InSi4Ge2Au (space group Pmma) was studied in ML-DFT (PBEsol), where its intrinsic resistivity at 300 K equals 44.1 μΩ-cm.
Ag8CaKSi2 (space group Fmmm) was studied in ML-DFT (r2SCAN), where its intrinsic resistivity at 300 K equals 20.1 μΩ-cm.
U2Mn2In7Ge2 (space group Pmmn) was studied in ML-DFT (PBEsol), where its intrinsic resistivity at 300 K equals 96 μΩ-cm.
Pd13Ag2Cu3Fe2 (space group P4/mmm) was studied in ML-DFT (r2SCAN), where its intrinsic resistivity at 300 K equals 6.4 μΩ-cm.
Within ML-DFT (r2SCAN), Sc3NbB3N (space group Pmm2) is found to have an intrinsic resistivity at 300 K of 34.3 μΩ-cm.
Al3Zn4Sc2 (space group Cmce) was studied in ML-DFT (r2SCAN), where its intrinsic resistivity at 300 K equals 26.7 μΩ-cm.
NiMn2TiSc4 (space group Pm) was studied in ML-DFT (r2SCAN), where its intrinsic resistivity at 300 K equals 118 μΩ-cm.
Within ML-DFT (PBEsol), AlNiLa3 (space group C2/m) is found to have an intrinsic resistivity at 300 K of 186 μΩ-cm.
Ga2TiIn2 (space group P4/mbm) was studied in ML-DFT (r2SCAN), where its intrinsic resistivity at 300 K equals 58 μΩ-cm.
Within ML-DFT (r2SCAN), MnTaHf (space group I4mm) is found to have an intrinsic resistivity at 300 K of 20.3 μΩ-cm.
Nb3TcSi8 (space group Cm) was studied in ML-DFT (r2SCAN), where its intrinsic resistivity at 300 K equals 41.1 μΩ-cm.
Within ML-DFT (PBEsol), IrFe2 (space group P-3m1) is found to have an intrinsic resistivity at 300 K of 9.9 μΩ-cm.
Within ML-DFT (r2SCAN), Sc5ZrIn3 (space group P63/mcm) is found to have an intrinsic resistivity at 300 K of 90 μΩ-cm.
NiAl14ScCa7 (space group P63mc) was studied in ML-PBEsol + spin-orbit coupling, where its intrinsic resistivity at 300 K equals 42.4 μΩ-cm.
Within ML-DFT (r2SCAN), Bi2Pd2Ba (space group P21/m) is found to have an intrinsic resistivity at 300 K of 42.0 μΩ-cm.
Within ML-DFT (r2SCAN), Pd2Zn (space group I4/mmm) is found to have an intrinsic resistivity at 300 K of 3.74 μΩ-cm.
Zr3MoC4 (space group R-3m) was studied in ML-DFT (PBEsol), where its intrinsic resistivity at 300 K equals 64 μΩ-cm.
MgTi2Fe8NiPt2 (space group R-3m) was studied in ML-DFT (r2SCAN), where its intrinsic resistivity at 300 K equals 37.4 μΩ-cm.
Within ML-DFT (r2SCAN), Sn3Zr5N (space group P63/mcm) is found to have an intrinsic resistivity at 300 K of 77 μΩ-cm.
Within ML-DFT (r2SCAN), Sr2RhAl2 (space group R-3m) is found to have an intrinsic resistivity at 300 K of 22.3 μΩ-cm.
NiAl3Si2 (space group Pbcn) was studied in ML-DFT (r2SCAN), where its intrinsic resistivity at 300 K equals 24.6 μΩ-cm.
Nb2Ta4C5 (space group C2/m) was studied in ML-DFT (r2SCAN), where its intrinsic resistivity at 300 K equals 32.4 μΩ-cm.
Ni9Cu3CoIn3 (space group P63/mmc) was studied in ML-DFT (r2SCAN), where its intrinsic resistivity at 300 K equals 14.1 μΩ-cm.
Pd2Ni6InMg4Ce2 (space group P3m1) was studied in ML-DFT (PBEsol), where its intrinsic resistivity at 300 K equals 40.3 μΩ-cm.
Within ML-DFT (r2SCAN), Ca4Sr3Ba (space group Pmn21) is found to have an intrinsic resistivity at 300 K of 44.7 μΩ-cm.
Tl2GeTe5 (space group P4/mmm) was studied in ML-PBEsol + spin-orbit coupling, where its intrinsic resistivity at 300 K equals 72 μΩ-cm.
Ti2Be9SnMo2Pd2 (space group P3m1) was studied in ML-PBEsol + spin-orbit coupling, where its intrinsic resistivity at 300 K equals 42.5 μΩ-cm.
Within ML-DFT (PBEsol), Ga4V5Ti5C6 (space group C2) is found to have an intrinsic resistivity at 300 K of 53 μΩ-cm.
Within ML-DFT (r2SCAN), Pd3Sn2Zn5Mg6Sr (space group Cmcm) is found to have an intrinsic resistivity at 300 K of 23.8 μΩ-cm.
YLa7 (space group P-6m2) was studied in ML-DFT (r2SCAN), where its intrinsic resistivity at 300 K equals 115 μΩ-cm.
NbTePdSe2S3 (space group Pmm2) was studied in ML-PBEsol + spin-orbit coupling, where its intrinsic resistivity at 300 K equals 70 μΩ-cm.
Ga12Ba2As3P (space group P-3m1) was studied in ML-DFT (r2SCAN), where its intrinsic resistivity at 300 K equals 51 μΩ-cm.